Machine-learning estimates, not calculations

P63/mmc InGaO3(0001) on P63/mmc InSe(0001) / estimated r2SCAN+rVV10 / interface separation energy 0.3 J/m^2
Fdd2 PdF4(100) on P-3m1 HfS2(0001) / estimated r2SCAN+rVV10 / interface separation energy 0.4 J/m^2